Calculated results with some random noise added

monoclinic HfO2, In–Nb defect pair (In_Hf–Nb_Hf); approximate hybrid DFT (HSE06); association energy (positive = bound) for In_Hf^× + Nb_Hf^• -> (In_Hf-Nb_Hf)^• 0.31 eV
fluorite CaF2, F–H defect pair (F_i–H_i); approximate hybrid DFT (HSE06); association energy (positive = bound) for Fermi energy at the conduction band edge -0.49 eV
α-quartz GeO2, migration of the Sn interstitial, +4 charge state; approximate DFT (r2SCAN) (remark: r2SCAN's barrier changed by -0.35 eV from the smaller supercell to the larger, so it may not be converged in the cell's size); migration energy along [0 0 1] 0.71 eV
diamond-cubic C, diffusion of the Bi_C-V_C complex, -1 charge state; approximate DFT (r2SCAN) (remark: r2SCAN's barrier changed by -0.99 eV from the smaller supercell to the larger, so it may not be converged in the cell's size); migration barrier for 3D diffusion 11.05 eV
monoclinic ZrO2 (space group P21/c), N on O's site next to Nb on Zr's site; approximate hybrid DFT (HSE06); association energy (positive = bound) for N_O^•• + Nb_Zr^• -> (N_O-Nb_Zr)^••• -0.23 eV
4H-SiC (space group P63mc), B on C's site next to Cl on C's site; approximate hybrid DFT (HSE06); association energy (positive = bound) for Fermi energy at the valence band edge 0.84 eV
theta-Al2O3, N–H defect pair (N_O–H_i); approximate hybrid DFT (HSE06); association energy (positive = bound) for N_O′ + H_i′ -> (N_O-H_i)′′ -0.55 eV
MgO (space group Fm-3m), Ni migration by the interstitial mechanism, rock-salt, charge +2, unpaired electrons: 2; approximate hybrid DFT (HSE06); migration barrier for 3D diffusion 0.47 eV
α-quartz SiO2, Ge–F defect pair (Ge_Si–F_i); approximate hybrid DFT (HSE06) (remark: Ge_Si–F_i can rearrange into a lower defect; F_i can rearrange into a lower defect); association energy (positive = bound) for Fermi energy at the conduction band edge -0.7 eV
AlN, Hf–H defect pair (Hf_Al–H_i); approximate hybrid DFT (HSE06); association energy (positive = bound) for neutral defects 3.88 eV
hexagonal BN, B-on-N antisite (B_N); approximate hybrid DFT (HSE06) (remark: B_N(+1) may not be converged); donor level (1+/0) above E_v 0.69 eV
bixbyite In2O3 (space group Ia-3, No. 206), Ga–N defect pair (Ga_In–N_O); approximate hybrid DFT (HSE06); association energy (positive = bound) for Ga_In^× + N_O′ -> (Ga_In-N_O)′ -0.04 eV